# Learned estimates of DFT results for real and hypothetical materials

glassy Ag0.13Ga0.08Se0.79; ML-r²SCAN+rVV10 (remark: a learned potential made the glass); density (d) 5.08 g cm⁻³
glassy Ag0.16In0.11As0.04Te0.69; ML-r²SCAN+rVV10 (remark: a learned potential made the glass); density (d) 6.33 g cm⁻³
glassy AlSiOxNy (Al:Si = 66:34, O:N = 50:50); ML-r²SCAN+rVV10 (remark: a learned potential made the glass); density (d) 3.04 g cm⁻³
amorphous Zn59Ga33In8 oxide; ML-r²SCAN+rVV10 (remark: a learned potential made the glass); density (d) 5.52 g cm⁻³